Surrogate-model predictions for materials that may not exist:

Compound	Symmetry	Case	Theory	Remark	Result
NiAlBO4	No. 62	-	ML-r2SCAN+U	-	shear modulus 125 GPa
cubic Mn<sub>3</sub>FeO<sub>4</sub>	#215	-	ML-r2SCAN	-	incompressibility 120 GPa
rhombohedral CaBi<sub>2</sub>O<sub>4</sub>	#166	-	ML-HSE06	-	estimated energy band gap 3.28 eV
monoclinic Sb	#12	dilute Ba impurity	ML-r2SCAN+rVV10	-	enthalpy of solution from the pure element -1.61 eV
tetragonal Li<sub>2</sub>AgSbS<sub>4</sub>	#121	silver monovacancy (V<sub>Ag</sub>)	ML-DD-RSH-CAM	further charges may be stable	acceptor level (0/1−) above E<sub>v</sub> 0.71 eV
Re(10-10)/1L-ZrS<sub>2</sub> contact	-	-	ML-r2SCAN+rVV10 with HSE06 band edges	this method failed a lab check	electron barrier height 0.69 eV
monoclinic SbSe<sub>2</sub>	#12	-	ML-r2SCAN+D4	-	E<sub>f</sub> -0.23 eV/atom
Y6AlIn12Pt2Au3	C222	-	ML-r2SCAN	-	E<sub>f</sub> -0.72 eV/atom